Estimates, from a fitted model

# ML-estimated volume per atom [Å³]; ML-estimated Debye temperature [K]; ML-estimated melting point [kelvins]; ML-estimated Young's modulus [GPa]
MoCoK4C8N8Cl3: 19.6, 230, 693, 24.5
K7Si4H12C16N16O6: 14.5, 260, 567, 20.6
V2Li3Rb3F12: 14.4, 330, 1038, 51
NiSmB5O10: 8.8, 750, 1565, 252
La2B10Pd: 10.9, 680, 2587, 314
Sn3Rb5: 45, 130, 865, 15.6
SbAgP4O13: 13.3, 410, 1103, 81
Ta15K2S19: 19.4, 250, 1964, 110
Hg3BaS4: 26, 170, 1103, 44.9
Ge2Bi2Te7H16C4N2: 17.2, 170, 599, 18.8
La1.92Ba1.08Cu3O7.1: 13.4, 390, 1700, 163
EuFe2As1.95P0.05: 18.4, 240, 1421, 86
Lu0.8Y0.2: 30, 180, 1715, 69
Cs3H2C4ClOF6: 18.2, 160, 519, 13.9
FeH8C2I2N4O2: 13.8, 220, 595, 19.7
Cu4Te0.6P3Se3.4: 19.9, 240, 958, 66